Estimates for ideal, clean interfaces

C2/m TaSb2(001) on Pnma Ca2GeO4(100) | surrogate r2SCAN+rVV10 (remark: this method failed a lab check: work of separation) | work of separation 1.2 J/m^2
interface between Ag (001) and LaOCl (001) | surrogate r2SCAN+rVV10 (remark: this method failed a lab check: a work of adhesion's change between two substrates) | work of separation 0.46 J/m^2
orthorhombic Pd$_3$Te$_2$ (010) on tetragonal ScVO$_4$ (101) | surrogate r2SCAN+rVV10 (remark: this method failed a lab check: work of separation) | work of separation 0.66 J/m^2
I-42d CuInS2(110) on Pnma CaZrO3(100) | surrogate r2SCAN+rVV10 | work of separation 1.12 J/m^2
fcc Au (111) on hexagonal Zr$_5$Ge$_3$ (0001) | surrogate r2SCAN+rVV10 | work of separation 3.6 J/m^2
B2 HoMg (100) on rock-salt LiI (100) | surrogate r2SCAN+rVV10 (remark: this method failed a lab check: work of separation) | work of separation 0.58 J/m^2
monoclinic TaSb$_2$ (20-1) on B2 ErMg (100) | surrogate r2SCAN+rVV10 | work of separation 2.6 J/m^2
tetragonal CaHCl (001) on rhombohedral RbLaSe$_2$ (11-20) | surrogate r2SCAN+rVV10 | work of separation 0.22 J/m^2
cubic Mg$_2$Ge (111) on 4H SiC (10-10) | surrogate r2SCAN+rVV10 | work of separation 1.7 J/m^2
cubic TaN (100) on hexagonal Sr (0001) | surrogate r2SCAN+rVV10 | work of separation 1.24 J/m^2
rock-salt MgO (100) on cubic Ge (111) | surrogate r2SCAN+rVV10 | work of separation 0.38 J/m^2
P6/mmm YB2(10-10) on P63/mmc NiSb(10-11) | surrogate r2SCAN+rVV10 | work of separation 3.58 J/m^2
C2/c Y2SiO5(10-1) on P4/ncc Sr3SiO5(101) | surrogate r2SCAN+rVV10 | work of separation 1.51 J/m^2
cubic SrHg (111) on rhombohedral La$_4$Ti$_3$O$_{12}$ (0001) | surrogate r2SCAN+rVV10 (remark: this method failed a lab check: work of separation) | work of separation 1.63 J/m^2
Pm-3m ThTe(110) on Fm-3m NaBr(100) | surrogate r2SCAN+rVV10 (remark: this method failed a lab check: work of separation) | work of separation 0.43 J/m^2
anti-ThCr2Si2-type Gd$_2$BiO$_2$ (101) on rhombohedral MgTiO$_3$ (01-12) | surrogate r2SCAN+rVV10 (remark: this method failed a lab check: work of separation) | work of separation 1.56 J/m^2
interface between Sr (001) and YF$_3$ (001) | surrogate r2SCAN+rVV10 (remark: this method failed a lab check: a work of adhesion's change between two substrates) | work of separation 0.77 J/m^2
I4/mmm In(101) on I41/amd ZrSiO4(100) | surrogate r2SCAN+rVV10 (remark: this method failed a lab check: work of separation) | work of separation 0.59 J/m^2
P-6m2 MoP(0001) on Pm-3m Ca3PN(110) | surrogate r2SCAN+rVV10 (remark: this method failed a lab check: work of separation) | work of separation 1.36 J/m^2
fcc Al (100) on tetragonal AgTaF$_6$ (001) | surrogate r2SCAN+rVV10 (remark: this method failed a lab check: work of separation) | work of separation 0.85 J/m^2
interface between Na (110) and V-terminated V$_3$Si (111) | surrogate r2SCAN+rVV10 (remark: this method has passed no lab check, and failed one on pairs that react) | work of separation 1.3 J/m^2
cubic NbC (100) on cubic RuSi (100) | surrogate r2SCAN+rVV10 (remark: this method failed a lab check: work of separation) | work of separation 2.43 J/m^2
trigonal Ta$_2$C (0001) on AuCu3-type TmIn$_3$ (110) | surrogate r2SCAN+rVV10 | work of separation 3.11 J/m^2
I4/mmm MoSi2(101) on P4/nmm Ta2Se(001) | surrogate r2SCAN+rVV10 | work of separation 0.56 J/m^2
interface between Sb (0001) and SrO (110) | surrogate r2SCAN+rVV10 (remark: this method failed a lab check: a work of adhesion's change between two substrates) | work of separation 0.72 J/m^2
orthorhombic Pd$_2$B (101) on rutile IrO$_2$ (100) | surrogate r2SCAN+rVV10 | work of separation 2.33 J/m^2
orthorhombic Bi$_2$SiO$_5$ (100) on monoclinic YTaO$_4$ (001) | surrogate r2SCAN+rVV10 | work of separation 2.09 J/m^2
monoclinic Co$_2$Al$_9$ (101) on trigonal TiSe$_2$ (0001) | surrogate r2SCAN+rVV10 | work of separation 1.46 J/m^2
cubic LaCd (110) on orthorhombic AgCuS (010) | surrogate r2SCAN+rVV10 (remark: this method failed a lab check: work of separation) | work of separation 1.97 J/m^2
I4/mmm VNi3(001) on P4/nmm WO3(001) | surrogate r2SCAN+rVV10 (remark: this method failed a lab check: work of separation) | work of separation 1.65 J/m^2
tetragonal Ta$_2$B (001) on hexagonal KSnAs (10-10) | surrogate r2SCAN+rVV10 (remark: this method failed a lab check: work of separation) | work of separation 2.32 J/m^2
R-3m KDyS2(10-14) on P21/c As2Se3(010) | surrogate r2SCAN+rVV10 | work of separation 0.37 J/m^2